Machine-learning estimates, not calculations

* wurtzite ZnO [P63mc], C on O's site next to Ga on Zn's site: estimated HSE06 E_b for C_O⁰ + Ga_Zn⁺¹ ⇌ (C_O-Ga_Zn)⁺¹ (energy cost of separating the pair) 0.18 eV
* polar orthorhombic hafnium oxide [No. 29], diffusion of interstitial Ru, q = +2: surrogate HSE06 migration barrier 3.33 eV
* cuprous oxide (Cu2O) [No. 224], (V_O + F_O) complex: ML-predicted HSE06 E_b for E_F at midgap (energy cost of separating the pair) -0.06 eV
* bixbyite In2O3 [Ia-3], Nb on In's site next to interstitial C: surrogate HSE06 (remark: shallow levels aren't counted) charge-state transition level (+6/+4) referenced to the VBM 1.08 eV
* beta-gallium oxide, (La_Ga + B_Ga) complex: ML-predicted HSE06 (remark: shallow levels aren't counted) charge-state transition level (+1/0) referenced to the VBM 0.86 eV
* GaP [F-43m], Si migration by the interstitial mechanism, zinc-blende, charge +2: ML-predicted r2SCAN migration barrier 1.19 eV
* silicon (Si), (Fe_i + Be_i) complex: ML-predicted HSE06 E_b for Be_i⁺¹ + Fe_i⁺¹ ⇌ (Be_i-Fe_i)⁺² (energy cost of separating the pair) 0.3 eV
* CuAu-I ordered InGaAs2 [P-4m2], Sc on In's site next to interstitial F, an ordered alloy: ML-estimated HSE06 (remark: shallow levels aren't counted) charge-state transition level (+1/-1) referenced to the VBM 0.14 eV
* gallium arsenide (GaAs), diffusion of interstitial P, q = 0: ML-predicted r2SCAN migration barrier 0.7 eV
* α-alumina, (Zn_Al + Fe_Al) complex: estimated HSE06 E_b for neutral pair from neutral constituents (energy cost of separating the pair) 0.78 eV
* gallium nitride (GaN), I–vacancy pair moving on the N sublattice, q = -1: ML-estimated HSE06 migration barrier 4.64 eV
* zinc-blende InP [F-43m], Ga on P's site next to S on P's site: surrogate HSE06 (remark: shallow levels aren't counted) charge-state transition level (0/-1) referenced to the VBM 0.88 eV